- SmNaS2 [P2_1/c]: ML-HSE06 birefringence 0.102
- ZnCu2SiSe3O [Cm]: ML-r²SCAN, of the electrons alone, at long wavelengths birefringence 0.163